Surrogate-model predictions

Mn_i migration in zircon-type HfSiO4 (q=+1) was studied in surrogate r²SCAN, where its migration barrier equals 0.51 eV.